# Learned estimates of DFT results for known or invented materials (not calculations)

Task: estimate the ML-DFT (r2SCAN) result for ZnCuAgSiTe4 in I-4.
Answer: electronic permittivity by r2SCAN 10.7

Q: What does ML-r2SCAN and r2SCAN+rVV10 give for RuSiO6 in P-3?
A: The electronic permittivity is 4.26.

Q: What does ML-hybrid DFT (HSE06) give for NbCu3Te3S in R3m?
A: The electronic permittivity is 7.68.

Task: estimate the ML-DFT (r2SCAN) result for InYS3 in Cmcm.
Answer: electronic permittivity by r2SCAN 7.49

Task: estimate the ML-hybrid DFT (HSE06) result for Sn2GeH6 in P-1.
Answer: electronic permittivity 5.07

Q: What does ML-DFT (r2SCAN) give for AsSeS2 in P1?
A: The electronic permittivity by r2SCAN is 5.44.

Task: estimate the ML-hybrid DFT (HSE06) result for Ac5Sb4F3 in P-4.
Answer: electronic permittivity 9.7

Q: What does ML-DFT (r2SCAN) give for HfMg2SnP4O16 in R3?
A: The electronic permittivity is 2.84.

Task: estimate the ML-DFT (r2SCAN) result for TaIrTi6Sr16O32 in P-1.
Answer: electronic permittivity by r2SCAN 5.05

Task: estimate the ML-hybrid DFT (HSE06) result for T′-phase CuEu2O4.
Answer: electronic permittivity 5.02

Task: estimate the ML-hybrid DFT (HSE06) result for tin(II) selenide (SnSe) in P21/m.
Answer: electronic permittivity 17.1

Q: What does ML-DFT (r2SCAN) give for CsHC4O4Br2 in P1?
A: The electronic permittivity is 2.80.

Q: What does ML-hybrid DFT (HSE06) give for Bi4SrSe7 in Cm?
A: The electronic permittivity is 12.0.

Task: estimate the ML-DFT (r2SCAN) result for C16H18Br2N2Zn in P21/m.
Answer: electronic permittivity by r2SCAN 2.96

Task: estimate the ML-hybrid DFT (HSE06) result for VPdLaO6 in P312.
Answer: electronic permittivity 5.90

Task: estimate the ML-DFT (r2SCAN) result for Ga5As3S3 in Pmm2.
Answer: electronic permittivity by r2SCAN 7.84